compound  theory  remark  ε(0)
melt-quenched amorphous Al18.2Hf13.5Si4.7O63.6  ML-r²SCAN  a learned potential made the glass  11.5
melt-quenched amorphous Zr21.9Si14.6O44.4N19  ML-r²SCAN  a learned potential made the glass  17.1
melt-quenched amorphous potassium-gallium-arsenic-selenium (25 at.% K, 17 at.% Ga, 25 at.% As and 33 at.% Se)  ML-r²SCAN  a learned potential made the glass  12.5
amorphous Ti65Sn35 oxide  ML-r²SCAN  a learned potential made the glass  22.7
amorphous Te65Zn15Sn12W8 oxide  ML-r²SCAN  a learned potential made the glass  19.0
melt-quenched amorphous Zr13.5Sn8.5In7.1Ga6.4O64.4  ML-r²SCAN  a learned potential made the glass  17.2
melt-quenched amorphous Ta21.1Bi4.4B3.8Al2.2O68.5  ML-r²SCAN  a learned potential made the glass  17.1
amorphous Al40La36Ta24 oxide  ML-r²SCAN  a learned potential made the glass  17.1
amorphous Ta59Sc24Si17 oxide  ML-r²SCAN  a learned potential made the glass  15.0
melt-quenched amorphous zirconium-nitrogen-hydrogen (69 at.% Zr, 5 at.% N and 26 at.% H, 1.900 g/cc)  ML-r²SCAN  a learned potential made the glass  16.3
melt-quenched amorphous Si19.5B9.4Hf5.9O65.1  ML-r²SCAN  a learned potential made the glass  5.15
melt-quenched amorphous Te18.6In10.5Hf6O64.9  ML-r²SCAN  a learned potential made the glass  17.0
amorphous Si53Al47 oxynitride with 42% N  ML-r²SCAN  a learned potential made the glass  7.9
melt-quenched amorphous Al25.9Si9.5La2.7O61.9  ML-r²SCAN  a learned potential made the glass  8.4
melt-quenched amorphous Ge31.8La2.6Hf2.2O47N16.5  ML-r²SCAN  a learned potential made the glass  10.5
melt-quenched amorphous Al24.8P8.3Ba6.3O54N6.7  ML-r²SCAN  a learned potential made the glass  8.5